Surrogate-model predictions

* cubic diamond (C), Sr at a site normally held by C as a nearest neighbour of Sn substituting for C: ML-HSE06 (remark: shallow levels aren't counted) distance of the +2/+1 level below the conduction band 4.37 eV
* wurtzite ZnO (P63mc), aluminum atom occupying a zinc site paired with antimony replacing a zinc atom: surrogate HSE06 (remark: shallow levels aren't counted) ε(+4/+3) − E_V 1.13 eV
* 4H-SiC, extra Be atom between lattice sites in the first coordination shell of the Na_i defect: ML-estimated HSE06 energy released by the reaction Be_i(0) + Na_i(+1) → Be_i–Na_i(+1) 0.43 eV
* Cu2O (Pn-3m), Na substituting for Cu adjacent to a single C atom replacing O: surrogate HSE06 (remark: shallow levels aren't counted) location of ε(0/-1) above the valence band edge 0.94 eV
* InGaZnO4 (P2/m), V_Ga-V_Zn pair, an ordered alloy: ML-estimated HSE06 (remark: shallow levels aren't counted) -1/-2 thermodynamic level below the CBM 1.43 eV
* h-BN (P63/mmc), single Cu interstitial adjacent to substitutional Se on the N site: estimated HSE06 (remark: shallow levels aren't counted) +2/+1 level below the conduction band minimum 2.9 eV
* quartz-type GeO2, C in place of one O atom next to Hf on the Ge site: ML-estimated HSE06 complex binding energy for total charge -2 0.46 eV
* alpha-Al2O3, Ag on Al's site next to interstitial O: ML-HSE06 Fermi-level-dependent binding energy at mid-gap 0.46 eV
* CoSi2, Ag_Si bound to a nearest-neighbour Si vacancy, fluorite-type: ML-estimated r2SCAN migration enthalpy 1.82 eV
* fluorite CeO2, Na on the Ce sublattice directly beside Mg substituting for Ce: ML-predicted HSE06 neutral complex dissociation energy 1.2 eV
* bixbyite Y2O3, complex of a Li_Y substitution and a vacant yttrium site: ML-predicted HSE06 (remark: shallow levels aren't counted) 0/-1 level relative to the VBM 1.46 eV
* MgO (Fm-3m), interstitial Fe immediately neighbouring the Be interstitial: ML-HSE06 (remark: shallow levels aren't counted) +4/+3 charge-state transition energy above the VBM 2.12 eV
* rutile SnO2 (P42/mnm), substitutional Cd on the Sn sublattice paired with an extra, interstitial H atom: ML-HSE06 binding energy (positive if they attract) (Cd_Sn(-2) + H_i(+1) → Cd_Sn–H_i(-1)) 1.33 eV
* HfZrO4 (Pc), Al in place of one Zr atom next to a Na_Hf substitution, an ordered alloy: surrogate HSE06 complex binding energy, Al_Zr(-1) + Na_Hf(-3) → Al_Zr–Na_Hf(-4) -0.12 eV
* zinc-blende ZnS, Si on S's site next to Sn on Zn's site: surrogate HSE06 (remark: shallow levels aren't counted) +1/0 level, VBM-referenced 1.06 eV
* orthorhombic Si2N2O, 1NN complex of Zn on the Si sublattice with the I_N substitutional defect: estimated HSE06 (remark: shallow levels aren't counted) energy of the 0/-2 transition above the valence band top 4.72 eV
* wurtzite GaN, Cd_Ga-Zn_Ga complex: surrogate HSE06 binding energy (positive if they attract) (between neutral defects) 0.36 eV
* β-Si3N4, C on the N site next to a Zr_Si substitution: surrogate HSE06 (remark: shallow levels aren't counted) transition level above valence band (0/-1) 1.87 eV
* A-type La2O3, complex of a N_O substitution and P at a La site: ML-predicted HSE06 (remark: shallow levels aren't counted) -1/-3 ionization level above the VBM 4.55 eV
* zinc-blende GaP, beryllium replacing a gallium atom next to substitutional carbon on the phosphorus sublattice: estimated HSE06 binding energy (positive if they attract) (between neutral defects) -0.41 eV
* wurtzite AlN, La on Al's site next to interstitial C: estimated HSE06 complex binding energy with E_F at the valence band's top 0.35 eV
* tetragonal SrTiO3, nearest-neighbor pair of hafnium on the titanium site and copper substituting for titanium: ML-HSE06 (remark: shallow levels aren't counted) position of the -1/-2 level above the VBM 1.41 eV
* HfO2 (Pca21), Zr replacing a Hf atom beside a Fe_Hf substitution: surrogate HSE06 binding energy of the pair in charge state +1 0 eV
* wurtzite BeO (P63mc), Si on Be's site next to interstitial Fe: ML-estimated HSE06 (remark: shallow levels aren't counted) transition level below conduction band (0/-2) 1.54 eV